Every entry in this file is a machine-learned estimate of what the listed functional would return, not a calculated or measured result. Some random noise has been added.

The work of separation after relaxation obtained with ML-r2SCAN+rVV10 for Al(111) on C49-type TiSi2(010) with a sheet density of 1.0e15 Si atoms per cm² where the two meet (remark: this method has passed no lab check, and failed one on pairs that react) is about 1.74 J/m².
Turning to Au(111)/Si-ended La2SiO5(010) (X1 oxyorthosilicate structure) with Mn at a dose of 1.0e15 cm^-2 between film and substrate (remark: this method failed a lab check: a work of adhesion's change between two substrates), the ML-r2SCAN+rVV10 interfacial work of separation (both surfaces relaxed, impurity retained by the one that binds it more strongly) amounts to about 1.24 J/m2.
For the work of adhesion (energy per area to part the interface into relaxed surfaces, leaving the impurity where the energy is lower) of a film of Mo(110) on tetragonal zirconia-type HfO2(001) with O at an areal density of 6.3 nm^-2 at the interface (remark: this method failed a lab check: a work of adhesion's change between two substrates), ML-r2SCAN+rVV10 yields 2.53 J/m².
The ML-r2SCAN data give the impurity-modified work of separation for an interface holding 2/3 ML of F between Au(111) and NaF(001) (rock salt structure) (remark: not checked against measurements) as 0.68 J/m2.
The ML-r2SCAN relaxed work of separation (impurity left on the energetically preferred surface) for Al(001) on MoSi2(001) (molybdenum disilicide structure) with C impurities at 3.3e14 cm⁻² where the two meet (remark: not checked against measurements) is about 1.4 J/m2.
Question: For the Al3Sc(111)/VSi-ended A15-type V3Si(001) stack with 8.4e14 atoms/cm² of Mg between the layers (remark: this method has passed no lab check, and failed one on pairs that react), what is the work of adhesion (energy per area to part the interface into relaxed surfaces, leaving the impurity where the energy is lower) in ML-r2SCAN+rVV10? Answer: about 1.6 J/m².
Turning to Pd-ended delafossite-type PdCoO2(0001) covered first with F impurities at 7.3e14 cm⁻² and then with Pd(001) (remark: not checked against measurements), the ML-r2SCAN relaxed work of separation amounts to 1.51 J/m2.
The ML-r2SCAN+rVV10 number for the separation energy per unit area (after relaxation, impurity kept on the side that minimizes the energy) of Au(111) on Mo-ended rhombohedral MoB2-type MoB2(0001) with Al impurities at 5.5e14 cm⁻² where the two meet (remark: this method has passed no lab check, and failed one on pairs that react) is 3.5 J/m².
Density functional theory with ML-r2SCAN puts the relaxed work of separation (impurity left on the energetically preferred surface) for Ag(111) bonded to rutile-type IrO2(100) with Si at 0.80 monolayer coverage in between (remark: not checked against measurements) at 0.93 J/m2.
In the case of Al-ended Ta2AlC(0001) (211 MAX structure) covered first with 2.0 atoms/nm² of C and then with In(101) (remark: not checked against measurements), the relaxed separation work from ML-r2SCAN is 1.1 J/m2.
ML-r2SCAN | a layer of Cu(111) on a substrate of V2O5(001) (shcherbinaite structure) with 9.8 atoms of Al per square nanometre sandwiched between them (remark: not checked against measurements) | relaxed work of separation (cost per unit area of detaching the film, with the impurity on the more favourable face) | 1.7 J/m²
Here the work of separation after relaxation for a layer of In(101) on a substrate of Al-ended 211 MAX-type Ta2AlC(0001) with F at an areal density of 11.2 nm^-2 sandwiched between them (remark: this method has passed no lab check, and failed one on pairs that react) is given by ML-r2SCAN+rVV10 as about 0.89 J/m2.
In the ML-r2SCAN description of Cr(110) on FeB-type TiB(210) with 5.1e14 atoms/cm² of O trapped beneath the film (remark: not checked against measurements), the relaxed separation energy per unit area is 3.4 J/m2.
Within ML-r2SCAN+rVV10, the relaxed work of separation (cost per unit area of detaching the film, with the impurity on the more favourable face) for the interface between Ga(010) and Sr-ended cubic perovskite-type SrVO3(001) containing S at 8.2 atoms per nm² (remark: this method has passed no lab check, and failed one on pairs that react) comes to 1.0 J/m².
